# Learned estimates of DFT results for known or invented materials (not calculations)

We ran ML-HSE06 on Ru2TaO6 in P42/mnm and found that its predicted VBM–CBM gap is 0.58 eV.

When Ac2 S3 Te2 Zn1 in I-4, No. 82 is calculated with ML-HSE06, the predicted VBM–CBM gap is 0.83 eV.

When N4 Pt1 V6 in R3m, No. 160 is calculated with ML-HSE06, the predicted VBM–CBM gap is 0.00 eV.

We ran ML-HSE06 on Cu3TiS4 in I-42m and found that its predicted VBM–CBM gap is 0.00 eV.

We ran ML-HSE06 on Br1 Cu1 O4 in Pnma, No. 62 and found that its predicted VBM–CBM gap is 1.80 eV.

We ran ML-HSE06 on Cs1 Sm1 Te2 in P63/mmc, No. 194 (remark: 4f levels left out) and found that its predicted VBM–CBM gap is 1.92 eV.

We ran ML-HSE06 on Cs1 N4 Rb1 Ta1 V1 in I-4, No. 82 and found that its predicted VBM–CBM gap is 2.23 eV.

We ran ML-HSE06 on Al16 Ge1 Hf7 O40 in Pmm2, No. 25 and found that its predicted VBM–CBM gap is 5.68 eV.

We ran ML-HSE06 on Ba2MgFeCo2Si4N in P1 and found that its predicted VBM–CBM gap is 0.00 eV.

When Ag5V3O7S6 in Cc is calculated with ML-HSE06, the predicted VBM–CBM gap is 1.24 eV.

When Ag1 B1 Se3 Zn1 in I-42d, No. 122 is calculated with ML-HSE06, the predicted VBM–CBM gap is 2.31 eV.

When Si2TeSO8 in P63/mmc is calculated with ML-HSE06, the predicted VBM–CBM gap is 4.41 eV.

We ran ML-HSE06 on Li6 O6 Os1 in R-3, No. 148 and found that its predicted VBM–CBM gap is 1.23 eV.

We ran ML-HSE06 on Ga3 Mg5 Zn2 in Cm, No. 8 and found that its predicted VBM–CBM gap is 0.00 eV.

We ran ML-HSE06 on Be1 Hf4 N2 in Cmcm, No. 63 and found that its predicted VBM–CBM gap is 0.00 eV.

We ran ML-HSE06 on Ni5Ga(PO4)6 in R3 and found that its predicted VBM–CBM gap is 0.40 eV.

When WONI in Pnma is calculated with ML-HSE06, the predicted VBM–CBM gap is 0.89 eV.

We ran ML-HSE06 on Au3 Ba1 Ga7 S13 in R3m, No. 160 and found that its predicted VBM–CBM gap is 1.39 eV.

When LiYO2 in P21/c is calculated with ML-HSE06, the predicted VBM–CBM gap is 5.76 eV.

We ran ML-G0W0 with spin-orbit coupling on As3 Ba3 Rh1 in C2/m, No. 12 and found that its predicted VBM–CBM gap is 0.52 eV.

We ran ML-HSE06 on ZnGaLaSiN4 in P-421m and found that its predicted VBM–CBM gap is 2.94 eV.

When NaLiBSeS in P1 is calculated with ML-HSE06+D3, the predicted VBM–CBM gap is 3.02 eV.

We ran ML-HSE06 on As2 Co2 Na1 in I4/mmm, No. 139 and found that its predicted VBM–CBM gap is 0.00 eV.

When C2 Mg1 Mo1 in Cmc21, No. 36 is calculated with ML-HSE06, the predicted VBM–CBM gap is 0.00 eV.